A fitted model's guesses for known or invented materials (not calculations)

ML-r²SCAN run on amorphous B31C6Fe63 (remark: a learned potential made the glass) finished: formation energy per atom = 0.04 eV/atom
ML-r²SCAN run on nickel lanthanum oxide Ni3La2O6 in P1 finished: E_form = -2.27 eV/atom
ML-r²SCAN run on intermetallic Sc4PdAl3 in R32 finished: E_form = -0.55 eV/atom
ML-r²SCAN run on strontium magnesium telluride Sr2MgTe3 in Pnma, absolute temperature 300 K finished: phonon thermal conductivity of the isotopically pure crystal = 1.13 W m-1 K-1
ML-r²SCAN run on La3Ti2V2Sb6As in R3m, (11-20) surface plane finished: work function φ = 4.02 eV
ML-PBEsol+U run on La3V3Cu3Pb2Br2O16 in P2_1 finished: clamped-ion dielectric permittivity ε(∞) = 5.65
ML-r²SCAN run on strontium cobalt germanide Sr2Co2Ge3 in P-1, (010) surface plane finished: work function φ = 2.95 eV
an ML model of the study of adsorption in HSE06+D4 (starting from r2SCAN's structures) run on Sm2YSi3As3 in R-3m, (01-12) surface finished: HSE06-D4 Ead of Cl = -1.87 eV
ML-r²SCAN run on intermetallic La7Co2Ga2 in Cmmm finished: plasma energy ħω_p = 2.28 eV
ML-r2SCAN+rVV10 with HSE06 band edges run on cubic RbCaF3(110)/hexagonal WSe2(0001) heterointerface finished: valence band offset ΔEv (positive if lower in the substrate) = -4.59 eV
ML-HSE06 + spin-orbit coupling run on In0.1875Al0.625Ga0.1875Sb/In0.8125Ga0.1875P0.75Sb0.25 on GaAs(001) (remark: this method failed a lab check) finished: conduction band offset ΔEc (positive if lower in the first layer) = -0.12 eV
ML-HSE06 run on magnesium titanium tungsten nitride Mg6Ti3WN10 in C2, O dopant on a N site (remark: further charges may be stable) finished: (0/+) donor level above the valence band = 1.87 eV
ML-r2SCAN+rVV10 run on La6Sc4Te5P5 in P-6m2 finished: E_form = -1.75 eV/atom
ML-r2SCAN+rVV10 run on Hg3SnTe2F6 in P-3m1 (remark: without LO-TO splitting) finished: top zone-centre optical mode = 472 cm^-1
an ML model of a learned potential run on amorphous Al0.59Te0.34La0.07OxNy (N/(N+O) = 0.07) finished: density = 4.06 g/cc
ML-HSE06 run on amorphous Si0.43Y0.31Mg0.26O1.585 (remark: a learned potential made the glass) finished: predicted band gap including tail states = 5.56 eV
ML-r²SCAN run on Ba4La2MgPdO12 in Pmm2 finished: predicted band gap Eg = 0.25 eV
ML-r²SCAN run on molybdenum iridium phosphide MoIrP in Pnma, (001) surface plane finished: work function φ = 4.67 eV
ML-r2SCAN+rVV10 run on amorphous Ge0.51In0.49O1.755 (remark: a learned potential made the glass) finished: density = 5.63 g/cc
an ML model of a dielectric-dependent hybrid + spin-orbit coupling run on Sr0.5Pb0.5Sn0.75Ti0.25O3–Ba0.5Pb0.5Hf0.75Ti0.25O3 heterointerface on a (001) PbZrO3 substrate (remark: this method failed a lab check) finished: conduction band offset ΔEc (positive if lower in the first layer) = -0.17 eV
ML-r2SCAN+rVV10 run on F-43m CdS(110) on I-42d CuAlTe2(001) (remark: this method failed a lab check) finished: interface separation energy = 0.57 J m-2
ML-r²SCAN run on amorphous Zr0.47Ti0.47Ba0.06O1.94 (remark: a learned potential made the glass) finished: static k value = 24.9
ML-r²SCAN run on sodium titanium oxide NaTi5O3 in P-3m1, (0001) surface plane finished: specific surface energy = 0.53 J m-2
ML-HSE06 run on B4NP3 in Pmn21 finished: predicted band gap Eg = 1.64 eV